Learned estimates of DFT results for real and hypothetical materials.

Formula  Method  Remark  n-type Schottky barrier [eV]
CdSe(101̄0) covered by TiSb  ML-r2SCAN with HSE06 band edges  this method failed a lab check  -0.25
GaN(0001) covered by HfW₂  ML-r2SCAN with HSE06 band edges  this method failed a lab check  0.74
Si(100) covered by PtBi, with interfacial Sn  ML-r2SCAN with HSE06 band edges  this method failed a lab check  0.67
O-terminated diamond(111) covered by ZrGe  ML-r2SCAN with HSE06 band edges  this method failed a lab check  3.74
Ge(111) covered by IrTe₂  ML-r2SCAN with HSE06 band edges  this method failed a lab check  0.63
ZnS(001) covered by Ag₃Sn  ML-r2SCAN with HSE06 band edges  this method failed a lab check  1.66
InGaP₂(110) covered by Nb₃Au₂  ML-r2SCAN with HSE06 band edges  this method failed a lab check  0.87
AlAs(001) covered by Ni₂P  ML-r2SCAN with HSE06 band edges  this method failed a lab check  0.99
TiSb on 4H-SiC(000-1)  ML-r2SCAN with HSE06 band edges  this method failed a lab check  1.13
Ca on AlGaN2(000-1)  ML-r2SCAN with HSE06 band edges  this method failed a lab check  2.03
c-BN(001) covered by Pt₃Pb  ML-r2SCAN with HSE06 band edges  this method failed a lab check  3.49
Si(111) covered by V₂C, with interfacial Sr  ML-r2SCAN with HSE06 band edges  this method failed a lab check  0.30
Si(111) covered by WB, with interfacial Be  ML-r2SCAN with HSE06 band edges  this method failed a lab check  0.61
LaC2 on Ge(110)  ML-r2SCAN with HSE06 band edges  this method failed a lab check  0.52
PtBi2 on Si(110)  ML-r2SCAN with HSE06 band edges  this method failed a lab check  0.68
ZnO(101̄0) covered by RuO₂  ML-r2SCAN with HSE06 band edges  this method failed a lab check  0.86
GaN(101̄0) covered by Pt₅Ga₃  ML-r2SCAN with HSE06 band edges  this method failed a lab check  1.14
GaSb(100) covered by MgCu₂  ML-r2SCAN with HSE06 band edges  this method failed a lab check  0.22
Cd₂SeTe(001) covered by V₂B₃  ML-r2SCAN with HSE06 band edges  this method failed a lab check  -0.05
GaN(0001) covered by Sc₅Si₃  ML-r2SCAN with HSE06 band edges  this method failed a lab check  0.40
YIr2 on CdSe(0001)  ML-r2SCAN with HSE06 band edges  this method failed a lab check  -0.57
CdTe(001) covered by Nb₅Si₃  ML-r2SCAN with HSE06 band edges  this method failed a lab check  0.46
ZnO(0001̄) covered by RhO₂  ML-r2SCAN with HSE06 band edges  this method failed a lab check  1.52
LaPt2 on c-BN(110)  ML-r2SCAN with HSE06 band edges  this method failed a lab check  2.18
ZnSe(001) covered by WC  ML-r2SCAN with HSE06 band edges  this method failed a lab check  1.23
MgIn on CdS(10-10)  ML-r2SCAN with HSE06 band edges  this method failed a lab check  -0.11
Si(110) covered by TaSn₂, with interfacial Sr  ML-r2SCAN with HSE06 band edges  this method failed a lab check  0.43
ZnO(0001̄) covered by SrGe  ML-r2SCAN with HSE06 band edges  this method failed a lab check  -0.01
AlN(101̄0) covered by Ni₂Ga₃  ML-r2SCAN with HSE06 band edges  this method failed a lab check  2.82
Si(100) covered by YPb₃, with interfacial Y  ML-r2SCAN with HSE06 band edges  this method failed a lab check  0.16
AlSb(001) covered by NbRh₃  ML-r2SCAN with HSE06 band edges  this method failed a lab check  1.09
ScGe on Ga2AsP(110)  ML-r2SCAN with HSE06 band edges  this method failed a lab check  0.92